YGa3Ge (I4mm, #107) by ML-r2SCAN meta-GGA -> least unscreened plasma energy over polarisations 4.4 eV
Zr3IrPt2Zn3 (P-62m) by ML-r2SCAN meta-GGA -> least unscreened plasma energy over polarisations 2.9 eV
Y4Al8Si3Ni13Ag2Au6 (P3m1, #156) by ML-r2SCAN meta-GGA -> least unscreened plasma energy over polarisations 2.3 eV
Mg8AlGa8Au6 (Pm, #6) by ML-r2SCAN meta-GGA -> least unscreened plasma energy over polarisations 4.7 eV
BaSn2 (Cmce, #64) by ML-r2SCAN meta-GGA -> least unscreened plasma energy over polarisations 1.4 eV
Zr2SbSe (R-3m, #166) by ML-r2SCAN+rVV10 -> least unscreened plasma energy over polarisations 3.6 eV
Pu4AlN2 (Cmcm) by ML-r2SCAN meta-GGA -> least unscreened plasma energy over polarisations 1.0 eV
W2FePd5 (Amm2, #38) by ML-r2SCAN meta-GGA -> least unscreened plasma energy over polarisations 2.4 eV